Rough figures, taken from calculations and perturbed at random

| formula | space group | system | theory | remark | result |
|---|---|---|---|---|---|
| HfO2 | Pca21 | Al_Hf-Ti_Hf complex | approximate HSE06 | - | transition level for -2/-3 relative to the VBM 5.19 eV |
| β-Si3N4 | - | one C atom in place of a host N atom with a single N vacancy as its nearest neighbour | approximate HSE06 | - | transition level for 0/-1 relative to the VBM 3.68 eV |
| ZB GaAs | - | first-neighbour pair formed by substitutional Ga on the As site and B occupying one Ga site | approximate HSE06 | B_Ga–Ga_As(-2) can rearrange into a lower defect; B_Ga–Ga_As can rearrange into a lower defect | transition level above valence band (-1/-2) 0.94 eV |
| HfZrO4 | Pc | N_O-Y_Hf pair, an ordered alloy | approximate HSE06 | N_O–Y_Hf(+1) is lower with its parts further apart | ε(+2/+1) referenced to the valence band edge 1.5 eV |
| hexagonal La2O3 | P-3m1 | Ge on La's site next to Ge on La's site | approximate HSE06 | - | transition level for +2/0 relative to the VBM 3.18 eV |
| diamond | - | first-neighbour pair formed by one P atom in place of a host C atom and a single H interstitial | approximate HSE06 | - | transition level above valence band (+1/0) 0.94 eV |
| α-quartz SiO2 | - | P substituting for Si paired with a missing O atom | approximate HSE06 | - | ε(0/-1) referenced to the valence band edge 6.18 eV |
| cubic Y2O3 | Ia-3 | Al occupying one Y site directly beside the Al_Y substitutional defect | approximate HSE06 | - | thermodynamic charge transition level (0/-1) from the valence band 5.37 eV |
| germanium | - | Al_Ge-Ga_Ge pair | approximate HSE06 | Al_Ge–Ga_Ge(-1) may not be converged | -1/-2 level, VBM-referenced -0.01 eV |
| zinc-blende InP | - | In monovacancy adjacent to the P vacancy | approximate HSE06 | v_In–v_P(+2) can rearrange into a lower defect; at or just beyond a band edge in HSE06 | transition level above valence band (+2/+1) -0.16 eV |
| wurtzite GaN | P63mc | carbon replacing a nitrogen atom beside a boron atom occupying a gallium site | approximate HSE06 | - | transition level above valence band (0/-1) 0.98 eV |